Values estimated by a neural network for possibly hypothetical materials (not first-principles results):

At the ML-r2SCAN+U level, NbLaO4 in C2, no. 5 (at 300 K) shows a frequency below which heat is carried (90%) of 363 cm-1. According to ML-r2SCAN+rVV10, Sn2AlGd3Sr4Ge2S14 in Cm, no. 8 (at 300 K) has a frequency below which heat is carried (90%) of 98 cm-1. At the ML-DFT (r2SCAN) level, InLi3S3 in P21/c, no. 14 (at 300 K) shows a frequency below which heat is carried (90%) of 107 cm-1. According to ML-r2SCAN+rVV10, Ag3K3P2 in R-3m, no. 166 (at 300 K) has a frequency below which heat is carried (90%) of 105 cm-1.